# Machine-learning estimates

technetium cobalt antimonide (Tc5CoSb) (P4/mmm) by ML-r²SCAN => magnetization M 0.00 μ_B/atom